compound  space group  functional  formation energy [eV/atom]
NaUO2(AsO4)  P-1  ML-r²SCAN  -2.4